Machine-learning estimates for known or invented materials (not simulated directly)

## F-43m ZnS(110) on Fm-3m YP(100)
ML-r2SCAN+rVV10 results
remark: this method failed a lab check
work of separation: 0.6 J/m²

## rock-salt potassium iodide (100) grown on scheelite-type zirconium germanate (001)
ML-r2SCAN+rVV10 results
remark: this method failed a lab check
work of separation: 0.4 J/m²

## rhombohedral RbDyS2(0001) grown on tetragonal platinum(II) sulfide (112), lattice match 2
ML-r2SCAN+rVV10 results
remark: this method failed a lab check
work of separation: 0.5 J/m²

## I-42d AgGaSe2(110) on R-3m Bi2Te3(0001)
ML-r2SCAN+rVV10 results
remark: this method failed a lab check
work of separation: 0.2 J/m²

## cubic cadmium fluoride (110) grown on hexagonal aluminum nitride (0001)A
ML-r2SCAN+rVV10 results
remark: this method failed a lab check
work of separation: 2.9 J/m²

## cubic potassium hexafluorosilicate (110) grown on rhombohedral lanthanum aluminate (10-14)
ML-r2SCAN+rVV10 results
remark: this method failed a lab check
work of separation: 0.8 J/m²

## cubic ruthenium monosilicide (110) grown on hcp cesium(0001)
ML-r2SCAN+rVV10 results
remark: this method failed a lab check
work of separation: 1.2 J/m²

## tetragonal K2MgH4(001) grown on hexagonal Ti2AlC(0001)
ML-r2SCAN+rVV10 results
remark: this method failed a lab check
work of separation: 1.2 J/m²

## cubic MgAu(111) grown on tetragonal silver aluminum sulfide (110)
ML-r2SCAN+rVV10 results
remark: this method failed a lab check
work of separation: 1.2 J/m²

## cubic lanthanum nitride (100) grown on tetragonal lanthanum oxybromide (001)
ML-r2SCAN+rVV10 results
remark: this method failed a lab check
work of separation: 0.3 J/m²

## P-3m1 SrZn2P2(10-11) on P42/nmc ZrO2(100), fit 2
ML-r2SCAN+rVV10 results
remark: this method failed a lab check
work of separation: 1.0 J/m²

## hexagonal zinc oxide (11-20) grown on tetragonal copper indium sulfide (103), lattice match 2
ML-r2SCAN+rVV10 results
remark: this method failed a lab check
work of separation: 1.0 J/m²

## cubic ScPt(110) grown on hexagonal lead iodide (0001) [4H polytype]
ML-r2SCAN+rVV10 results
remark: this method failed a lab check
work of separation: 0.5 J/m²

## fcc aluminum(111) grown on rhombohedral cadmium cyanamide (01-12), lattice match 2
ML-r2SCAN+rVV10 results
remark: this method failed a lab check
work of separation: 0.9 J/m²

## rhombohedral barium hexafluoronickelate(IV) (11-20) grown on β-PbF2(111)
ML-r2SCAN+rVV10 results
remark: this method failed a lab check
work of separation: 0.4 J/m²

## trigonal SrZn2As2(10-11) grown on rhombohedral CaPdF6(01-12)
ML-r2SCAN+rVV10 results
remark: this method failed a lab check
work of separation: 1.3 J/m²

## hexagonal beryllium oxide (10-10) grown on stannite Cu2CdGeTe4(001)
ML-r2SCAN+rVV10 results
remark: this method failed a lab check
work of separation: 0.4 J/m²

## trigonal titanium diselenide (0001) grown on tetragonal Zr2Ni(110)
ML-r2SCAN+rVV10 results
remark: this method failed a lab check
work of separation: 2.4 J/m²

## C49 zirconium disilicide (010) grown on tetragonal K2MgH4(001)
ML-r2SCAN+rVV10 results
remark: this method failed a lab check
work of separation: 0.8 J/m²

## β-PbF2(110) grown on β-Mo2N(100), lattice match 2
ML-r2SCAN+rVV10 results
remark: this method failed a lab check
work of separation: 1.4 J/m²

## Fm-3m CaF2(110) on C2/m Lu2Si2O7(010)
ML-r2SCAN+rVV10 results
remark: this method failed a lab check
work of separation: 1.7 J/m²

## rhombohedral sodium lutetium sulfide (0001) grown on cubic cadmium sulfide (110)
ML-r2SCAN+rVV10 results
remark: this method failed a lab check
work of separation: 0.4 J/m²

## orthorhombic platinum monogermanide (001) grown on cubic ScAuSn(110)
ML-r2SCAN+rVV10 results
remark: this method failed a lab check
work of separation: 2.2 J/m²

## tetragonal molybdenum disilicide (110) grown on cubic calcium sulfide (100)
ML-r2SCAN+rVV10 results
remark: this method failed a lab check
work of separation: 0.8 J/m²

## tetragonal tribarium silicate (112) grown on delafossite cuprous chromite (1-102)
ML-r2SCAN+rVV10 results
remark: this method failed a lab check
work of separation: 0.9 J/m²

## rock-salt lanthanum bismuthide (100) grown on perovskite gadolinium orthogallate (110)
ML-r2SCAN+rVV10 results
remark: this method failed a lab check
work of separation: 1.1 J/m²

## tetragonal TaMoN(001) grown on trigonal barium zincate (0001)
ML-r2SCAN+rVV10 results
remark: this method failed a lab check
work of separation: 1.8 J/m²

## P63/mmc Ru(0001) on I4/mcm SrS2(112)
ML-r2SCAN+rVV10 results
remark: this method failed a lab check
work of separation: 2.1 J/m²

## fcc gold(111) grown on rhombohedral barium titanate (11-20)
ML-r2SCAN+rVV10 results
remark: this method failed a lab check
work of separation: 0.7 J/m²

## I4/mmm MoSi2(110) on Fd-3m MgIn2S4(100)
ML-r2SCAN+rVV10 results
remark: this method failed a lab check
work of separation: 1.2 J/m²

## P4/nmm LiOH(001) on P63/mmc Be(10-11), fit 4
ML-r2SCAN+rVV10 results
remark: this method failed a lab check
work of separation: 0.2 J/m²

## cubic zirconium dodecaboride (100) grown on tetragonal iron platinum (001)
ML-r2SCAN+rVV10 results
remark: this method failed a lab check
work of separation: 4.6 J/m²